Predictions of a model fitted to DFT for materials that may not exist (not first-principles results):

With ML-r²SCAN with hybrid band edges, we obtain for the Ta0.9Pr0.1O2.4–4H-SiC interface (remark: a learned potential made the glass; this method failed a lab check; 4f levels left out) a conduction band offset (Ta0.9Pr0.1O2.4 relative to 4H-SiC) of 0.36 eV. With ML-r²SCAN with hybrid band edges, we obtain for the Y0.9Ti0.1O1.55–4H-SiC interface (remark: a learned potential made the glass; this method failed a lab check) a conduction band offset (Y0.9Ti0.1O1.55 relative to 4H-SiC) of 0.03 eV. With ML-r²SCAN with hybrid band edges, we obtain for amorphous Si1O1.71N0.19 on SiGe (remark: a learned potential made the glass; this method failed a lab check) a conduction band offset (Si1O1.71N0.19 relative to SiGe) of 3.45 eV. Calculations on the Si0.8Zr0.2O1.71N0.19–4H-SiC interface with ML-r²SCAN with hybrid band edges (remark: a learned potential made the glass; this method failed a lab check) yield a conduction band offset (Si0.8Zr0.2O1.71N0.19 relative to 4H-SiC) of 2.16 eV. Calculations on the P0.7Al0.3O2.2–1L-WS2 interface with ML-r²SCAN with hybrid band edges (remark: a learned potential made the glass; this method failed a lab check) yield a conduction band offset (P0.7Al0.3O2.2 relative to WS2) of 2.57 eV. Calculations on the Ge0.6Ti0.4O2–4H-SiC interface with ML-r²SCAN with hybrid band edges (remark: a learned potential made the glass; this method failed a lab check) yield a conduction band offset (Ge0.6Ti0.4O2 relative to 4H-SiC) of 0.43 eV. Calculations on amorphous Sr0.6B0.4O0.73N0.31 on 4H-SiC with ML-r²SCAN with hybrid band edges (remark: a learned potential made the glass; this method failed a lab check) yield a conduction band offset (Sr0.6B0.4O0.73N0.31 relative to 4H-SiC) of -0.05 eV. With ML-r²SCAN with hybrid band edges, we obtain for the La0.8Zr0.2O1.6–InGaP2 interface (remark: a learned potential made the glass; this method failed a lab check) a conduction band offset (La0.8Zr0.2O1.6 relative to InGaP2) of 1.88 eV. Calculations on the Al0.8Sr0.2O1.4–4H-SiC interface with ML-r²SCAN with hybrid band edges (remark: a learned potential made the glass; this method failed a lab check) yield a conduction band offset (Al0.8Sr0.2O1.4 relative to 4H-SiC) of 0.86 eV. With ML-r²SCAN with hybrid band edges, we obtain for the Ta0.7Ti0.3O2.35–Ge interface (remark: a learned potential made the glass; this method failed a lab check) a conduction band offset (Ta0.7Ti0.3O2.35 relative to Ge) of 1.43 eV. With ML-r²SCAN with hybrid band edges, we obtain for the Al0.8Y0.2O1.29P0.14–AlGaAs2 interface (remark: a learned potential made the glass; this method failed a lab check) a conduction band offset (Al0.8Y0.2O1.29P0.14 relative to AlGaAs2) of 1.55 eV. Calculations on amorphous Y0.8Ta0.2O1.7 on Ga2AsP with ML-r²SCAN with hybrid band edges (remark: a learned potential made the glass; this method failed a lab check) yield a conduction band offset (Y0.8Ta0.2O1.7 relative to Ga2AsP) of 1.43 eV.